Predictions of a model fitted to DFT for known or invented materials (not simulated directly).

## SrLa$_{2}$MnO$_{6}$ (P2$_{1}$/m, No. 11)
ML-r2SCAN+U shifted to the HSE06 gap results
onset of direct absorption at 10 per μm: 3.24 eV

## C$_{4}$H$_{10}$CdN$_{6}$OS$_{2}$ (P2/c, No. 13)
ML-r2SCAN+rVV10 shifted to the HSE06 gap results
onset of direct absorption at 10 per μm: 5.30 eV

## Ca$_{6}$Nb$_{3}$In$_{3}$Pb$_{6}$Se$_{2}$O$_{28}$ (Cc, No. 9)
ML-r2SCAN shifted to the HSE06 gap results
onset of direct absorption at 10 per μm: 4.21 eV

## C$_{15}$H$_{18}$BrNO$_{3}$ (P2$_{1}$, No. 4)
ML-r2SCAN+rVV10 shifted to the HSE06 gap results
onset of direct absorption at 10 per μm: 4.82 eV

## Sc(GaH4)4 (P42/nmc)
ML-r2SCAN+rVV10 shifted to the HSE06 gap results
onset of direct absorption at 10 per μm: 4.60 eV

## Na3LiP2O7 (C2221)
ML-r2SCAN shifted to the HSE06 gap results
onset of direct absorption at 10 per μm: 8.74 eV

## Ca$_{2}$ZnBN$_{3}$ (P6$_{3}$/mmc, No. 194)
ML-r2SCAN shifted to the HSE06 gap results
onset of direct absorption at 10 per μm: 3.82 eV

## SrBi$_{2}$PdO$_{6}$ (P$\bar{1}$, No. 2)
ML-r2SCAN shifted to the HSE06 gap results
onset of direct absorption at 10 per μm: 3.05 eV

## C$_{20}$Au$_{26}$N$_{4}$NiO$_{8}$ (P$\bar{1}$, No. 2)
ML-r2SCAN+rVV10 shifted to the HSE06 gap results
onset of direct absorption at 10 per μm: 2.10 eV

## Cr$_{6}$S$_{6}$Br$_{3}$Cl$_{2}$F$_{3}$ (I$\bar{4}$, No. 82)
ML-r2SCAN+rVV10 shifted to the HSE06 gap results
onset of direct absorption at 10 per μm: 1.96 eV

## C$_{15}$H$_{13}$NO$_{7}$Se (P$\bar{1}$, No. 2)
ML-r2SCAN+rVV10 shifted to the HSE06 gap results
onset of direct absorption at 10 per μm: 3.49 eV

## H$_{24}$C$_{21}$N$_{6}$O$_{5}$ (P$\bar{1}$, No. 2)
ML-r2SCAN+rVV10 shifted to the HSE06 gap results
onset of direct absorption at 10 per μm: 3.17 eV

## GaGe$_{3}$N$_{5}$ (C2/m, No. 12)
ML-r2SCAN shifted to the HSE06 gap results
onset of direct absorption at 10 per μm: 4.48 eV

## Ac$_{3}$In$_{3}$Sb$_{4}$ (I$\bar{4}$3d, No. 220)
ML-r2SCAN shifted to the HSE06 gap results
onset of direct absorption at 10 per μm: 1.19 eV

## CsBeAs (P$\bar{1}$, No. 2)
ML-r2SCAN+rVV10 shifted to the HSE06 gap results
onset of direct absorption at 10 per μm: 2.78 eV

## Ag$_{2}$ZnPdF$_{6}$ (P$\bar{1}$, No. 2)
ML-r2SCAN shifted to the HSE06 gap results
onset of direct absorption at 10 per μm: 3.73 eV

## YMg$_{3}$Bi$_{3}$ (P6$_{3}$/m, No. 176)
ML-r2SCAN+rVV10 shifted to the HSE06 gap results
onset of direct absorption at 10 per μm: 1.59 eV

## ThNiV$_{2}$O$_{8}$ (P$\bar{3}$m1, No. 164)
ML-r2SCAN+U shifted to the HSE06 gap results
onset of direct absorption at 10 per μm: 4.76 eV

## TcI$_{2}$Br (Amm2, No. 38)
ML-r2SCAN+U+rVV10 shifted to the HSE06 gap results
onset of direct absorption at 10 per μm: 1.46 eV

## BaCoUO$_{5}$ (P4/mmm, No. 123)
ML-r2SCAN+U shifted to the HSE06 gap results
onset of direct absorption at 10 per μm: 3.96 eV

## Sr2MgMoN4 (Pmmn)
ML-r2SCAN shifted to the HSE06 gap results
onset of direct absorption at 10 per μm: 3.50 eV

## Rb$_{3}$Zn$_{2}$PaO$_{6}$ (C2/m, No. 12)
ML-r2SCAN+U shifted to the HSE06 gap results
onset of direct absorption at 10 per μm: 5.33 eV

## Ba$_{2}$SrCa$_{3}$Mg$_{3}$N$_{6}$ (P$\bar{1}$, No. 2)
ML-r2SCAN shifted to the HSE06 gap results
onset of direct absorption at 10 per μm: 2.99 eV

## C12H9IFAsO3 (P-1)
ML-r2SCAN+rVV10 shifted to the HSE06 gap results
onset of direct absorption at 10 per μm: 4.23 eV